| Formula | Space group | Functional | Estimated Eg (direct) [eV] |
|---|---|---|---|
| tetragonal CaBiO2At | I4mm | ML-HSE06 | 2.24 |